ScInTe₃ in R3m / ML-HSE06 hybrid DFT / estimated band gap: 1.12 eV
La₂AlTe in Cmcm / ML-HSE06 hybrid DFT / estimated band gap: 0.00 eV
Mn4Si5GeC2 in P21 / ML-HSEsol / estimated band gap: 0.27 eV
Cs₃Cd₂F₇ in I4/mmm / ML-HSE06 hybrid DFT / estimated band gap: 5.84 eV